Rough figures, taken from calculations and perturbed at random.

The approximate DFT (r2SCAN) number for the work of adhesion Wad for rigid separation of crystalline NbTaN2 on amorphous ZrO2 (remark: a learned potential made the glass) is 0.53 J/m².
The table lists the approximate DFT (r2SCAN) work of adhesion Wad for rigid separation for amorphous Al2O3 with a CrSi3 metal gate (remark: a learned potential made the glass) as 1.2 J/m².
In the case of AlSc on amorphous Al2O3 (remark: a learned potential made the glass), the work of adhesion Wad for rigid separation from approximate DFT (r2SCAN) is 3.00 J/m².
Q: What is the approximate r2SCAN+rVV10 work of adhesion W_adh for rigid separation for the Mo(111)/WSi2N4 monolayer contact? A: 0.8 J/m².
Estimated work of adhesion W_adh for rigid separation for monolayer MoSSe (Se side down) on NiSi2(111) (approximate r2SCAN+rVV10): 0.4 J/m².
Within the approximate DFT (r2SCAN) approximation, the work of adhesion Wad for rigid separation for amorphous SiO2 with a Ta3Ti metal gate (remark: a learned potential made the glass) takes the value about 3.05 J/m².
Evaluating the work of adhesion Wad for rigid separation for amorphous ZrO2 with a Mn3Pt metal gate (remark: a learned potential made the glass) with approximate DFT (r2SCAN) gives about 2.03 J/m².
We consider the TiN(110)/MoSi2N4 monolayer contact, for which the approximate r2SCAN+rVV10 work of adhesion W_adh for rigid separation is 0.78 J/m².
This section concerns the Ti(11-20)/WSi2N4 monolayer contact, whose work of adhesion W_adh for rigid separation in approximate r2SCAN+rVV10 is about 0.49 J/m².
Modelling amorphous ZrO2 with a Be3Tl metal gate (remark: a learned potential made the glass) with approximate DFT (r2SCAN), one finds that the work of adhesion Wad for rigid separation is about 2.80 J/m².
When Tl on amorphous Al2O3 (remark: a learned potential made the glass) is treated with approximate DFT (r2SCAN), the work of adhesion Wad for rigid separation is 0.27 J/m².
[approximate r2SCAN+rVV10] The work of adhesion W_adh for rigid separation for the Re(0001)/PtS2 monolayer contact is 1.17 J/m².
The predicted work of adhesion Wad for rigid separation for amorphous Al2O3 with a crystalline TiC metal gate (remark: a learned potential made the glass), using approximate DFT (r2SCAN), is about 0.95 J/m².
For a system consisting of the ZrC(100)/ZrS3 monolayer contact, the approximate r2SCAN+rVV10 work of adhesion W_adh for rigid separation is 0.13 J/m².
The work of adhesion W_adh for rigid separation that approximate r2SCAN+rVV10 assigns to the 1T-TaS2/α-In2Se3 monolayer (octahedral In down) contact is about 0.00 J/m².
The table lists the approximate DFT (r2SCAN) work of adhesion Wad for rigid separation for crystalline Zr3Pb on amorphous ZrO2 (remark: a learned potential made the glass) as about 4.1 J/m².
Approximate DFT (r2SCAN) work of adhesion Wad for rigid separation for amorphous HfO2 with a Lu3Zn metal gate (remark: a learned potential made the glass): about 3.90 J/m².
Estimated work of adhesion Wad for rigid separation for amorphous ZrO2 with a CaSi metal gate (remark: a learned potential made the glass) (approximate DFT (r2SCAN)): 2.5 J/m².
